Learned estimates of DFT results for real and hypothetical materials (not calculations):

compound, space group, theory, optical reflectivity R at 450 nm [%]
Mg-Ir-Ga compound Mg3Ir3Ga2, Immm, ML-r²SCAN, 47.6
ordered Ca0.25Sr0.75Ag, R-3m, ML-r²SCAN, 52.8
calcium aluminum silicide (CaAl6Si2), P4/mmm, ML-r²SCAN, 74.7
Sm-Zn-Ga compound Sm2Zn3Ga5, P-4m2, ML-r²SCAN, 60.4
Y2InSi, Amm2, ML-r²SCAN, 44.5
B1 terbium antimonide, -, ML-r2SCAN+rVV10, 38.7
La5Al11Co8NiB6, P2_1, ML-r²SCAN, 46.9
Y2Al4Cr6Ir3Rh9, R-3m, ML-r²SCAN, 56.4
manganese tantalum boride (MnTa2B6), P6/mmm, ML-r²SCAN, 50.4
Zr-Ru-Pt compound Zr2Ru5Pt5, C2/m, ML-r²SCAN, 61.7
Zn7GaNi8Ge6Pd3, I4mm, ML-r²SCAN, 45.4
Y3AsZn2, P4mm, ML-r²SCAN, 42.9